Machine-learning estimates, not calculations

Formula & Functional & Remark & W$_{sep}$ [J m⁻²] \\
\hline
Hf$_{5}$Si$_{3}$(10$\bar{1}$0) (P6$_{3}$/mcm) deposited on Pd(100) (Fm$\bar{3}$m) & ML-estimated r2SCAN+rVV10 & - & 5.25 \\
P63/mmc Os(0001) on Pm-3n Nb3Te(111) & ML-estimated r2SCAN+rVV10 & - & 4.69 \\
Pnnm RuSb2(010) on R-3 CaSnO3(01-12) & ML-estimated r2SCAN+rVV10 & - & 0.75 \\
TiW(100) (Fd$\bar{3}$m) [bcc (100)] deposited on Mo(100) (Im$\bar{3}$m) & ML-estimated r2SCAN+rVV10 & - & 7.14 \\
Si(110) (Fd$\bar{3}$m) deposited on BaTiO$_{3}$(010) (Amm2) & ML-estimated r2SCAN+rVV10 & - & 1.67 \\
ScPd$_{3}$(100) (Pm$\bar{3}$m) deposited on BaNb$_{2}$O$_{6}$(001) (C222$_{1}$) & ML-estimated r2SCAN+rVV10 & this method failed a lab check: work of separation & 1.97 \\
MoO$_{2}$(100) (P2$_{1}$/c) deposited on Pd$_{4}$S(110) (P$\bar{4}$2$_{1}$c) & ML-estimated r2SCAN+rVV10 & - & 1.75 \\
ZrTe(10$\bar{1}$0) (P$\bar{6}$m2) deposited on Na$_{2}$Te(110) (Fm$\bar{3}$m) & ML-estimated r2SCAN+rVV10 & this method failed a lab check: work of separation & 0.28 \\